According to ML-r2SCAN+rVV10 and HSE06, ZnS2O5 [C2/c] has an ε_s of 7.
At the ML-r2SCAN+U level, Li₂NiS₂ (lithium nickel sulfide) [Immm] shows an ε_s of 10.
At the ML-r2SCAN level, MgCd₂O₃ (magnesium cadmium oxide) [Cc] shows an ε_s of 9.
At the ML-r2SCAN+U and HSE06 level, Ca₃Fe₂O₅Cl₂ [I4/mmm] shows an ε_s of 23.
At the ML-r2SCAN and r2SCAN+rVV10 level, Ba₃BPS₇ [Pnma] shows an ε_s of 10.
At the ML-r2SCAN level, YLiCr₂O₈ (yttrium lithium chromium oxide) [I4̄] shows an ε_s of 14.
At the ML-HSE06 level, TlBiCdCl₆ (thallium bismuth cadmium chloride) [P3̄1c] shows an ε_s of 11.
According to ML-r2SCAN and r2SCAN+rVV10, CsI [P63mc] has an ε_s of 5.1.
According to ML-r2SCANh, TlPbCuAs₂S₅ [P1̄] has an ε_s of 23.
At the ML-r2SCAN+U and HSE06 level, Ba₃CoTa₂O₉ (barium cobalt tantalum oxide) [C2] shows an ε_s of 29.
At the ML-r2SCANh level, CaPbZr₂O₆ (calcium lead zirconium oxide) [P1] shows an ε_s of 35.
According to ML-r2SCAN, AcAsO₄ [I4₁/amd] has an ε_s of 10.
At the ML-r2SCAN and r2SCAN+rVV10 level, Na₄HgGe₇Sb₂P₁₄ [Pnma] shows an ε_s of 13.
According to ML-r2SCAN and r2SCAN+rVV10, K₂Lu₂CdWSe₈ [P4̄2m] has an ε_s of 10.
According to ML-r2SCAN0, Pb2BeSi2O7 [C2/c] has an ε_s of 17.
According to ML-r2SCAN and r2SCAN+rVV10, AgAlGeO4 [I-4] has an ε_s of 6.4.
At the ML-r2SCAN+U and HSE06 level, Ca₂NbWO₆ (calcium niobium tungsten oxide) [P2₁/c] shows an ε_s of 23.
At the ML-r2SCAN level, Ag8B8Se4S9O3 [P-1] shows an ε_s of 8.
At the ML-r2SCAN level, Ba₂RhTaO₆ (barium rhodium tantalum oxide) [P6₃/mmc] shows an ε_s of 22.
At the ML-r2SCAN level, RbAgO (rubidium silver oxide) [P4/nmm] shows an ε_s of 7.
According to ML-r2SCAN and r2SCAN+rVV10, Si₃Se [Cmcm] has an ε_s of 10.
At the ML-r2SCAN level, SbCl₂F [P2₁/c] shows an ε_s of 14.
According to ML-HSE06, K₂AgAuO₄ (potassium silver gold oxide) [Amm2] has an ε_s of 6.4.
According to ML-PBE0, Ba₇SrCaSi₁₂O₁₅(CN₂)₆N₈ [P1] has an ε_s of 9.